Machine-learning estimates (not simulated directly):

According to ML-r2SCAN meta-GGA, Ag₆CrSiO₈ in I4₁/amd has a lowest plasma frequency ωp of 0.21 eV.

At the ML-r2SCAN meta-GGA level, Al6HfP2S3 in P4/mnc shows a lowest plasma frequency ωp of 1.84 eV.

At the ML-r2SCAN meta-GGA level, TiCuZnAl in Pmmm shows a lowest plasma frequency ωp of 3.75 eV.

At the ML-r²SCAN+rVV10 level, BaZrTa₃Fe₉Bi in C2/m shows a lowest plasma frequency ωp of 1.46 eV.

According to ML-r2SCAN meta-GGA, Ti4C2PtS in P-6m2 has a lowest plasma frequency ωp of 2.19 eV.

According to ML-r2SCAN meta-GGA, Yb₂AgGe₆ in C2/m has a lowest plasma frequency ωp of 1.92 eV.

At the ML-r²SCAN+rVV10 level, Ba4C3 in R-3m shows a lowest plasma frequency ωp of 1.31 eV.

At the ML-r2SCAN meta-GGA level, LaMnPtMg₂ in Amm2 shows a lowest plasma frequency ωp of 2.08 eV.

According to ML-r2SCAN meta-GGA, Sc₁₀Cu₄GeAu₉ in P3̄ has a lowest plasma frequency ωp of 2.08 eV.

According to ML-r2SCAN meta-GGA, Sr₄YMg₄Zn₆Te₂Au₃ in Cmcm has a lowest plasma frequency ωp of 1.81 eV.

According to ML-r2SCAN meta-GGA, Ce₄ZrTiIr₄ in P6₃/mmc has a lowest plasma frequency ωp of 1.99 eV.

At the ML-r2SCAN meta-GGA level, Ni3Al4 in R-3m shows a lowest plasma frequency ωp of 4.86 eV.

According to ML-r2SCAN meta-GGA, Hf₄Sc₂Al₁₈Ga₄Rh₃ in P6̄2m has a lowest plasma frequency ωp of 2.23 eV.

According to ML-r2SCAN meta-GGA, Zr₂AgZn₄Mn₃ in P4̄m2 has a lowest plasma frequency ωp of 1.89 eV.

According to ML-r2SCAN meta-GGA, MnRhPtCu in Pmmm has a lowest plasma frequency ωp of 4.10 eV.

According to ML-r2SCAN meta-GGA, BaAg₂Zn₂ in P4/nmm has a lowest plasma frequency ωp of 3.72 eV.

According to ML-r2SCAN meta-GGA, MoNi₆P₄ in P6̄m2 has a lowest plasma frequency ωp of 2.49 eV.

At the ML-r2SCAN meta-GGA level, Sr₃HgO in C2/c shows a lowest plasma frequency ωp of 1.46 eV.

According to ML-r2SCAN meta-GGA, Y₃Ni₂Zn in P4/mmm has a lowest plasma frequency ωp of 4.04 eV.

At the ML-r2SCAN meta-GGA level, PrCo₂Ge₂ in I4/mmm shows a lowest plasma frequency ωp of 2.96 eV.

At the ML-r2SCAN meta-GGA level, LaCr₂N₂ in Fddd shows a lowest plasma frequency ωp of 0.92 eV.

At the ML-r2SCAN meta-GGA level, CuPt₂Se₄ in P2/m shows a lowest plasma frequency ωp of 0.41 eV.

At the ML-r2SCAN meta-GGA level, YCo₂Zn₄ in I4/mmm shows a lowest plasma frequency ωp of 2.47 eV.

At the ML-r2SCAN meta-GGA level, Mg₃Sn in I4̄m2 shows a lowest plasma frequency ωp of 5.63 eV.